Surrogate-model predictions

4H-SiC (P6_3mc, #186), migration of the Ti_C–v_C pair, 2+ charge state | estimated DFT (r2SCAN) | migration barrier: 5.64 eV